Machine-learned estimates follow: all values approximate what the named method would give, and none is a calculation or measurement. Some random noise has been added.

The surrogate DFT-HSE06 total binding energy (fully separated minus clustered, neutral charge states throughout) for the vacancy-centred InC2V cluster in Si (silicon) is about 2.7 eV.
The table lists the surrogate DFT-HSE06 binding energy (positive if they attract) (between neutral defects) for an aluminum–boron defect pair (Al_Si–B_i) in zinc-blende SiGe (ordered alloy structure) as 2.0 eV.
In surrogate DFT-HSE06, the cluster binding energy (isolated neutral vacancy and dopants minus the neutral cluster) associated with a dopant-vacancy complex of composition S2GeV in Si is about 6.3 eV.
Entry for interstitial F next to interstitial Na in diamond-cubic Ge (Fd-3m): surrogate DFT-HSE06 binding energy (positive if they attract) (between neutral defects) = 0.94 eV.
Modelling the fluorine interstitial bound to a cluster of one Sb substituted next to a vacancy in Si-I with surrogate DFT-HSE06, one finds that the interstitial trapping energy (energy before capture minus energy after, neutral charge states throughout) is about 2.24 eV.
The surrogate DFT-HSE06 data give the pair binding energy (positive if bound) for neutral defects for Y<sub>Si</sub>-Al<sub>Ge</sub> in zinc-blende GeSi (an ordered alloy) as about 0.9 eV.
We report the surrogate DFT-HSE06 capture energy (drop in energy on adding one neutral interstitial to the neutral cluster) for the defect in diamond cubic Si made by adding one vanadium atom in an interstitial position to a cluster of four N substituted next to a vacancy as about 0.13 eV.
[surrogate DFT-HSE06] The interstitial-to-cluster binding energy for interstitial aluminum trapped by the vacancy-dopant cluster SbV in diamond cubic silicon (remark: all defects neutral) is about 6.0 eV.
For a system consisting of the As_Ge-Mo_i complex in Ge (germanium), the surrogate DFT-HSE06 association energy for neutral defects (positive = bound) is about 0.73 eV.
If you need the pair binding energy for neutral defects (positive if bound) for the complex formed by Zn at an interstitial site and Y at a substitutional site in α-germanium, surrogate DFT-HSE06 gives about 3.5 eV.
The entry for Ca_{Si}-Mg_{Ge} in zinc blende Si0.5Ge0.5 (F-43m, #216, ordered alloy) records the surrogate DFT-HSE06 binding energy (positive if they attract) (between neutral defects) as 2.58 eV.
We report the surrogate DFT-HSE06 pair binding energy for neutral pair from neutral constituents (isolated defects minus complex) for the Zn_Si–H_i center in zinc-blende SiGe (F-43m, cubic, atomically ordered alloy) as 2.1 eV.
For the H-W pair (H_Si–W_Si) in diamond cubic Si (Fd3̄m, cubic), the binding energy (positive if they attract) (between neutral defects) at the surrogate DFT-HSE06 level of theory is about 2.24 eV.
For the binding energy E_b for neutral defects (isolated defects minus complex) of H on Ge's site next to interstitial Nb in zinc-blende SiGe (F-43m, an ordered alloy), surrogate DFT-HSE06 yields 3.2 eV.
For the complex formed when an interstitial aluminum atom joins a cluster of two Bi substituted next to a vacancy in diamond cubic Si (Fd-3m, no. 227), surrogate DFT-HSE06 gives the neutral-interstitial binding energy as 3.79 eV.
Next is substitutional Sb next to substitutional H (Sb_Ge–H_Ge) in diamond-cubic germanium, where surrogate DFT-HSE06 puts the pairing energy for neutral pair from neutral constituents (energy released on pairing) at about 1.58 eV.
